Surrogate-model predictions

ML-predicted r2SCAN+rVV10 predicts that Ga(010) bonded to Ti2N(101) (anti-rutile structure) (remark: this method has passed no lab check, and failed one on pairs that react) has an ideal work of separation (W_sep) of 2.64 J/m2.
ML-predicted r2SCAN+rVV10 gives FeRh(110) (Pm-3m)/Mo3B2(201) (P4/mbm) a separation work of 4.71 J/m2.
ML-predicted r2SCAN+rVV10 predicts that ZnS(100) (F-43m)/SbI3(10-11) (R-3) has a separation work of 0.38 J/m2.
ML-predicted r2SCAN+rVV10 predicts that Cu3TaSe4(110) (P-43m)/CaZrO3(100) (Pnma) has a separation work of 0.92 J/m2.
ML-predicted r2SCAN+rVV10 predicts that SrHg(110) (Pm-3m)/Mo2N(001) (I41/amd) has a separation work of 1.85 J/m2.
ML-predicted r2SCAN+rVV10 gives Rh(111) (Fm-3m)/InTe(110) (Fm-3m) a separation work of 2.17 J/m2.
ML-predicted r2SCAN+rVV10 gives V(111) (Im-3m)/Al2O3(0001) (R-3c) (remark: this method failed a lab check: work of separation) a separation work of 2.44 J/m2.
ML-predicted r2SCAN+rVV10 gives Ni2B(101) (I4/mcm)/CaMoO4(101) (I41/a) (remark: this method failed a lab check: work of separation) a separation work of 1.05 J/m2.